Estimated by a model fitted to DFT

We ran surrogate HSE06 on the first-neighbour pair formed by a single Sn atom replacing Si and the Cl-on-C substitution in 4H-SiC and found that its energy gain upon Cl_C(-1) + Sn_Si(0) → Cl_C–Sn_Si(-1) is 0.38 eV.
We ran estimated HSE06 on an interstitial H atom directly beside interstitial Cu in theta-Al2O3 and found that its Fermi-level-dependent binding energy at the conduction band's bottom is 0 eV.
We ran surrogate HSE06 on a nearest-neighbor pair of a Cr interstitial and Hf on the Zr site in HfZrO4 (Pc) (an ordered alloy) and found that its binding energy (Fermi level at the host's own trapped hole's level) is -0.34 eV.
When the As_Hf-Nb_Hf pair in monoclinic HfO2 (P21/c) is calculated with ML-estimated HSE06, the pair binding energy (As_Hf(-1) + Nb_Hf(+1) → As_Hf–Nb_Hf(0)) is 0.42 eV.
We ran surrogate HSE06 on substitutional La on the Zn site next to N occupying one O site in wurtzite ZnO and found that its defect-pair binding energy for La_Zn(+1) + N_O(-1) → La_Zn–N_O(0) is 0.64 eV.
When substitutional Be on the Ge site as a nearest neighbour of an interstitial K atom in rutile GeO2 is calculated with ML-predicted HSE06, the Fermi-level-dependent binding energy at mid-gap is 1.54 eV.
We ran estimated HSE06 on substitutional Lu on the Ga site paired with the Be_Ga substitutional defect at nearest-neighbour distance in beta-Ga2O3 (C2/m) and found that its pair binding energy (Be_Ga(0) + Lu_Ga(0) → Be_Ga–Lu_Ga(0)) is 0.24 eV.
We ran surrogate HSE06 on the Zn_Ga substitutional defect and Mn at an interstitial site on neighbouring sites in zinc-blende GaSb and found that its binding energy of the complex formed via Zn_Ga(-1) + Mn_i(0) → Zn_Ga–Mn_i(-1) is 0.18 eV.
We ran estimated HSE06 on a Na_Si substitution beside substitutional Ga on the Hf sublattice in hafnon, HfSiO4 and found that its binding energy of the +2 complex is 1.38 eV.
When B occupying one C site with the Au-on-C substitution as its nearest neighbour in diamond is calculated with ML-predicted HSE06, the complex binding energy, Au_C(-1) + B_C(-1) → Au_C–B_C(-2) is -0.14 eV.
We ran ML-predicted HSE06 on the Fe_Y-O_i pair in cubic Y2O3 and found that its binding energy of the pair in charge state +2 is 0.42 eV.
When Ga at a W site paired with Lu at a W site in bulk 2H-WS2 is calculated with ML-estimated HSE06, the E_B (neutral) is 0.4 eV.
When Mg on Al's site next to Mn on Al's site in 2H-AlN is calculated with ML-estimated HSE06, the binding energy (attraction positive) for Mg_Al(-1) + Mn_Al(+1) → Mg_Al–Mn_Al(0) is 0.68 eV.
We ran ML-predicted HSE06 on a nearest-neighbor pair of Sc at a W site and Al substituting for W in 2H-WSe2 and found that its binding energy (positive if they attract) (between neutral defects) is 1.01 eV.
We ran estimated HSE06 on the nearest-neighbour configuration of Fe at a site normally held by Ga and Be at a site normally held by In in CuAu-type InGaAs2 (an ordered alloy) and found that its complex binding energy, Be_In(-1) + Fe_Ga(0) + h⁺ → Be_In–Fe_Ga(0) is 0.19 eV.
When a complex of silicon substituting for boron and a Zr_B substitution in cubic BN is calculated with ML-predicted HSE06, the equilibrium binding energy at the conduction band's bottom is 1.58 eV.
When a defect pair of C substituting for Si and vanadium substituting for Ge in zinc-blende Si$_{0.5}$Ge$_{0.5}$ (No. 216) (alloy with ordered site occupancy) is calculated with ML-predicted HSE06, the pair binding energy (neutral defects, positive if bound) is 0.34 eV.
When interstitial sodium beside a lithium interstitial in cubic CeO2 is calculated with ML-HSE06, the energy lowering upon pairing, Li_i(+1) + Na_i(+1) → Li_i–Na_i(+2) is 0.11 eV.
We ran ML-estimated HSE06 on interstitial Cr next to interstitial Fe in zinc-blende GaAs (F-43m) and found that its Fermi-level-dependent binding energy at the valence band's top is -0.02 eV.
When a nearest-neighbor pair of iron substituting for molybdenum and fluorine replacing a sulfur atom in bulk 2H-MoS2 is calculated with surrogate HSE06, the binding energy of the +1 complex is 0.06 eV.
When the Ca_Mg-F_i pair in rock-salt MgO is calculated with ML-predicted HSE06, the fixed-charge binding energy for Ca_Mg(0) + F_i(-1) → Ca_Mg–F_i(-1) is 0.43 eV.
We ran ML-HSE06 on the As_Ge-Cu_i pair in Ge-I and found that its binding energy (Fermi level at mid-gap) is -0.3 eV.
We ran ML-estimated HSE06 on Mg on Ga's site next to interstitial C in 3C-GaP and found that its defect-pair binding energy for Mg_Ga(-1) + C_i(-2) → Mg_Ga–C_i(-3) is -0.48 eV.
When Ba on Zr's site next to interstitial F in monoclinic ZrO2 is calculated with surrogate HSE06, the Fermi-level-dependent binding energy at mid-gap is 0.47 eV.
When Y in place of one Ga atom paired with interstitial Be in wurtzite GaN (P63mc) is calculated with ML-estimated HSE06, the binding energy with the Fermi level at the conduction band's bottom is 0.37 eV.
We ran estimated HSE06 on Mg at a site normally held by Si directly beside one Fe atom in an interstitial position in quartz (SiO2) (P3221) and found that its binding energy associated with Mg_Si(0) + Fe_i(+2) → Mg_Si–Fe_i(+2) is 2.65 eV.
We ran estimated HSE06 on a Hf_Sr substitution beside Al replacing a Ti atom in tetragonal SrTiO3 and found that its complex binding energy with E_F at the conduction band's bottom is 0 eV.
We ran ML-HSE06 on a complex of interstitial copper and an extra, interstitial hydrogen atom in zinc-blende ZnSe and found that its complex binding energy for total charge 0 is 1.02 eV.
When the Ge-on-Si substitution immediately neighbouring a single Sr atom replacing Si in β-Si3N4 (P63/m) is calculated with estimated HSE06, the reaction energy gain for Ge_Si(0) + Sr_Si(0) → Ge_Si–Sr_Si(0) is 0.26 eV.
We ran estimated HSE06 on Ga on O's site next to Zr on In's site in bixbyite In2O3 and found that its complex binding energy with E_F at the conduction band's bottom is 0.63 eV.
We ran ML-predicted HSE06 on an extra, interstitial Cu atom beside a N atom occupying a Si site in diamond cubic Si (Fd-3m) and found that its binding energy (positive if they attract) (Fermi level at the valence band's top) is 0.12 eV.
When the nearest-neighbour pair of a single C interstitial and a single Ag atom replacing Ca in α-CaF2 is calculated with ML-predicted HSE06, the energy lowering upon pairing, Ag_Ca(-1) + C_i(+4) → Ag_Ca–C_i(+3) is 3.08 eV.